Surrogate-model predictions

We ran ML-estimated r²SCAN+rVV10 on F-43m VFeSb(100) on Fm-3m CaS(100) and found that its interfacial work of separation is 1.34 J/m^2. We ran ML-estimated r²SCAN+rVV10 on trigonal Ag₂F (10-10) with a B2 PrMg (110) overlayer and found that its interfacial work of separation is 3.14 J/m^2. We ran ML-estimated r²SCAN+rVV10 on cubic ZrRh₃ (110) with an AuCu3-type TmIn₃ (110) overlayer and found that its interfacial work of separation is 3.57 J/m^2. When rhombohedral RbLuO₂ (10-14) with a trigonal Sb₂Te (0001) overlayer is calculated with ML-estimated r²SCAN+rVV10 (remark: this method failed a lab check: work of separation), the interfacial work of separation is 0.37 J/m^2. When Fm-3m Xe(111) on F-43m ZnTe(111)B is calculated with ML-estimated r²SCAN+rVV10, the interfacial work of separation is 0.17 J/m^2. When rhombohedral RbNdS₂ (10-14) with a rutile IrO₂ (110) overlayer is calculated with ML-estimated r²SCAN+rVV10 (remark: this method failed a lab check: work of separation), the interfacial work of separation is 1.28 J/m^2. We ran ML-estimated r²SCAN+rVV10 on Fm-3m KCl(110) on P42/mnm TiO2(110) and found that its interfacial work of separation is 0.6 J/m^2. We ran ML-estimated r²SCAN+rVV10 on RuAl(110) on Sn-ended Ti2SnC(0001) (211 MAX structure) (remark: this method has passed no lab check, and failed one on pairs that react) and found that its interfacial work of separation is 3.05 J/m^2. We ran ML-estimated r²SCAN+rVV10 on orthorhombic YF₃ (010) with a hexagonal Hf₅Ge₃ (10-10) overlayer (remark: this method failed a lab check: work of separation) and found that its interfacial work of separation is 1.23 J/m^2. We ran ML-estimated r²SCAN+rVV10 on tetragonal Ba₃In₂O₆ (001) with a bcc Cs (100) overlayer (remark: this method failed a lab check: work of separation) and found that its interfacial work of separation is 0.39 J/m^2. When rhombohedral Y₆WO₁₂ (01-12) with an orthorhombic Ca₂SnO₄ (101) overlayer is calculated with ML-estimated r²SCAN+rVV10, the interfacial work of separation is 1.71 J/m^2. We ran ML-estimated r²SCAN+rVV10 on CuAu (101) in contact with Ti-ended Ti₂GaC (0001) (211 MAX structure) (remark: this method has passed no lab check, and failed one on pairs that react) and found that its interfacial work of separation is 4.08 J/m^2. When Cd (0001) in contact with Hf-ended HfB₂ (0001) (aluminium diboride structure) is calculated with ML-estimated r²SCAN+rVV10 (remark: this method has passed no lab check, and failed one on pairs that react), the interfacial work of separation is 3.1 J/m^2. We ran ML-estimated r²SCAN+rVV10 on cubic ZnAl₂O₄ (110) with a cubic AlP (110) overlayer and found that its interfacial work of separation is 1.83 J/m^2. We ran ML-estimated r²SCAN+rVV10 on P42/mnm Ti2N(111) on P21/c Pd7Se2(001) and found that its interfacial work of separation is 3.78 J/m^2. When tetragonal Sr₄As₂O (001) with a tetragonal Ni₂B (110) overlayer is calculated with ML-estimated r²SCAN+rVV10 (remark: this method failed a lab check: work of separation), the interfacial work of separation is 1.64 J/m^2. When C40 TaGe₂ (10-10) with an orthorhombic CrB (111) overlayer is calculated with ML-estimated r²SCAN+rVV10, the interfacial work of separation is 3.67 J/m^2. We ran ML-estimated r²SCAN+rVV10 on Pb (111) in contact with LiYF₄ (101) (scheelite structure) (remark: this method failed a lab check: a work of adhesion's change between two substrates) and found that its interfacial work of separation is 0.29 J/m^2. We ran ML-estimated r²SCAN+rVV10 on β-PbF₂ (111) with an orthorhombic HfSi₂ (001) overlayer (remark: this method failed a lab check: work of separation) and found that its interfacial work of separation is 1.15 J/m^2. When cubic ZnGa₂O₄ (111) with an α-Ti₃AlC₂ (0001) overlayer is calculated with ML-estimated r²SCAN+rVV10 (remark: this method failed a lab check: work of separation), the interfacial work of separation is 3.69 J/m^2. We ran ML-estimated r²SCAN+rVV10 on cubic SrZrO₃ (100) with a c-BN (100) overlayer and found that its interfacial work of separation is 2.85 J/m^2. When monoclinic CuAl (11-2) with a C15 PrMg₂ (110) overlayer is calculated with ML-estimated r²SCAN+rVV10, the interfacial work of separation is 2.76 J/m^2. When P42/mnm IrO2(101) on P4/mmm FePt(101) is calculated with ML-estimated r²SCAN+rVV10, the interfacial work of separation is 3.2 J/m^2. When tetragonal HgI₂ (001) with a tetragonal TmOI (001) overlayer is calculated with ML-estimated r²SCAN+rVV10, the interfacial work of separation is 0.18 J/m^2. When Ce(001) on SiO2(0001) (quartz structure) is calculated with ML-estimated r²SCAN+rVV10 (remark: this method failed a lab check: a work of adhesion's change between two substrates), the interfacial work of separation is 0.4 J/m^2. We ran ML-estimated r²SCAN+rVV10 on P42/mnm RuO2(100) on R-3m RbLaSe2(0001) (remark: this method failed a lab check: work of separation) and found that its interfacial work of separation is 0.42 J/m^2. We ran ML-estimated r²SCAN+rVV10 on P63/mmc ScTe(10-10) on Pnma ZrPtGe(001) and found that its interfacial work of separation is 1.56 J/m^2. When monoclinic ZnV₂O₆ (201) with a B2 TbMg (100) overlayer is calculated with ML-estimated r²SCAN+rVV10 (remark: this method failed a lab check: work of separation), the interfacial work of separation is 3.71 J/m^2. When anti-Ruddlesden–Popper Ca₄Bi₂O (001) with an orthorhombic InGaN₂ (010) [wurtzite (10-10)] overlayer is calculated with ML-estimated r²SCAN+rVV10, the interfacial work of separation is 1.14 J/m^2. When P-6m2 MoC(10-10) on Pnnm FeP2(010) is calculated with ML-estimated r²SCAN+rVV10 (remark: this method failed a lab check: work of separation), the interfacial work of separation is 2.86 J/m^2. When cubic Cs₂PbCl₆ (110) with an orthorhombic LaRh (010) overlayer is calculated with ML-estimated r²SCAN+rVV10 (remark: this method failed a lab check: work of separation), the interfacial work of separation is 2.15 J/m^2. We ran ML-estimated r²SCAN+rVV10 on cubic SrF₂ (111) with an orthorhombic KAuO₂ (001) overlayer and found that its interfacial work of separation is 0.18 J/m^2.